Surrogate-model predictions

$\mathrm{Fe_{Si}}$–$\mathrm{Ag_{Si}}$ in Si was studied in ML-estimated HSE06 hybrid DFT, where its pairing energy for $\mathrm{Ag_{Si}}^{0}$ + $\mathrm{Fe_{Si}}^{0}$ ⇌ ($\mathrm{Ag_{Si}}$–$\mathrm{Fe_{Si}}$)$^{0}$ (positive means attraction) equals 1.11 eV.

Within ML-HSE06 hybrid DFT, $\mathrm{Cu_{i}}$–$\mathrm{Cu_{i}}$ in monoclinic HfO$_{2}$ is found to have a pairing energy for neutral pair from neutral constituents (positive means attraction) of 1.31 eV.

Within ML-predicted HSE06 hybrid DFT, Ca on Si's site next to Ge on Si's site in α-quartz SiO2 in P3221 is found to have a pairing energy for $\mathrm{Ca_{Si}}^{2-}$ + $\mathrm{Ge_{Si}}^{0}$ ⇌ ($\mathrm{Ca_{Si}}$–$\mathrm{Ge_{Si}}$)$^{2-}$ (positive means attraction) of 0.04 eV.

Migration of the Co interstitial in Ge (triply positive) was studied in estimated HSE06 hybrid DFT, where its migration barrier equals 0.79 eV.

Within ML-HSE06 hybrid DFT, $\mathrm{Te_{Si}}$–$\mathrm{P_{Si}}$ in 4H-SiC is found to have a pairing energy for Fermi energy at mid-gap (positive means attraction) of -0.91 eV.

Within surrogate r2SCAN meta-GGA, Al-vacancy-assisted migration of Al-site Sr in corundum Al$_{2}$O$_{3}$ (net charge -4) is found to have a migration barrier of 2.85 eV.

Sr migration by the vacancy mechanism in C in Fd-3m (diamond-cubic, on C's site, paired with a vacancy of C, charge +2) was studied in ML-estimated HSE06 hybrid DFT, where its migration barrier equals 8.56 eV.

Ag on Si's site next to Cu on Si's site in Si2N2O in Cmc21 was studied in ML-HSE06 hybrid DFT, where its pairing energy for $\mathrm{Ag_{Si}}^{2-}$ + $\mathrm{Cu_{Si}}^{2-}$ ⇌ ($\mathrm{Ag_{Si}}$–$\mathrm{Cu_{Si}}$)$^{4-}$ (positive means attraction) equals -1.18 eV.

Co migration by the interstitial mechanism in ZrO2 in P21/c (monoclinic, charge +3) was studied in surrogate HSE06 hybrid DFT, where its migration barrier equals 3.37 eV.

Lu migration by the interstitial mechanism in SiGe in F-43m (ordered zinc-blende, charge +1) was studied in ML-estimated r2SCAN meta-GGA, where its migration barrier equals 1.81 eV.

I on N's site next to interstitial O in wurtzite AlN in P63mc was studied in surrogate HSE06 hybrid DFT (remark: shallow levels aren't counted), where its transition level (0/2+) above E$_{v}$ equals 1.85 eV.

$\mathrm{Se_{O}}$–$\mathrm{Li_{Zn}}$ in ZnO was studied in ML-estimated HSE06 hybrid DFT, where its pairing energy for $\mathrm{Li_{Zn}}^{-}$ + $\mathrm{Se_{O}}^{2+}$ ⇌ ($\mathrm{Li_{Zn}}$–$\mathrm{Se_{O}}$)$^{+}$ (positive means attraction) equals 1.86 eV.

$\mathrm{Be_{i}}$–$\mathrm{P_{Ga}}$ in GaN was studied in surrogate HSE06 hybrid DFT, where its pairing energy for $\mathrm{P_{Ga}}^{0}$ + $\mathrm{Be_{i}}^{2+}$ ⇌ ($\mathrm{P_{Ga}}$–$\mathrm{Be_{i}}$)$^{2+}$ (positive means attraction) equals 1.14 eV.

Within surrogate r2SCAN meta-GGA, migration of the Al interstitial in zircon-type ZrSiO$_{4}$ (singly positive) is found to have a migration barrier of 1.31 eV.

$\mathrm{In_{P}}$–$\mathrm{F_{P}}$ in InP was studied in ML-HSE06 hybrid DFT, where its pairing energy for neutral pair from neutral constituents (positive means attraction) equals 1.45 eV.